monoclinic Eu2SiO4 (europium orthosilicate) in P21/m, Eu vacancy (V(Eu)) diffusion, ion charge: 2, path: the easiest; ML-HSE06 on a learned potential's paths; E_mig: 1.43 eV
monoclinic Ga2O3 (gallium oxide) in C2/m, Cu-for-Ga substitution (CuGa); ML-hybrid DFT (HSE06) (remark: further charges may be stable); acceptor ionization energy (0/-1): 2.07 eV
triclinic Ag3Ho2LaBa3Te9 in P1, at 300 kelvin; ML-DFT (r2SCAN); lattice thermal conductivity without isotope scattering: 0.70 W/m·K
orthorhombic Mn2Zn10AsRh6 in Cmc21; ML-DFT (r2SCAN); ω_p: 2.69 eV
P41212 SiO2(101) on Fm-3m Cu(111), fit 4; ML-r2SCAN+rVV10 (remark: this method failed a lab check); work per unit area to separate the interface into two free surfaces: 2.09 J m⁻²
ML PbI2 on a Td-WTe2 electrode; ML-r2SCAN+rVV10 with HSE06 band edges (remark: this method failed a lab check); E_c − E_F at the interface: 0.41 eV
Ca2N contact to In2AsP (001); ML-r2SCAN with HSE06 band edges (remark: this method failed a lab check); E_c − E_F at the interface: -0.32 eV
monoclinic ScOF (scandium oxyfluoride) in P21/c; ML-DFT (r2SCAN); low-frequency dielectric constant: 12.5
tetragonal Ru2MgSb2 in I4/mmm; ML-DFT (r2SCAN); enthalpy of formation: -0.12 eV/atom
Cmcm ZrSi2 (010)/Pn-3m SiC2N4 (100); ML-r2SCAN+rVV10 with HSE06 band edges (remark: this method failed a lab check); E_c − E_F at the interface: 2.69 eV
rhombohedral Al6MgBa2O12 in R-3c, (10-14) surface, from the bulk band edges; ML-hybrid DFT (HSE06); ionisation energy: 7.25 eV
Fm-3m Pb(110) on P4/mmm TiAl(101); ML-r2SCAN+rVV10 (remark: this method failed a lab check); work per unit area to separate the interface into two free surfaces: 1.72 J m⁻²
C2/m Nb6C5 (021)/P3221 CaIr2P2 (0001); ML-r2SCAN+rVV10 with HSE06 band edges (remark: this method failed a lab check); E_c − E_F at the interface: 0.40 eV
monolayer BiOCl on ZrSiTe; ML-r2SCAN+rVV10; unrelaxed interfacial cleavage energy: 0.20 J m⁻²
tetragonal Y4Ge2N in I4/mmm; ML-DFT (r2SCAN) (remark: without LO-TO splitting); highest Γ-point phonon frequency: 468 cm-1
Ga2PAs in P-4m2, Ga vacancy; ML-hybrid DFT (HSE06) (remark: further charges may be stable); acceptor ionization energy (0/-1): 0.41 eV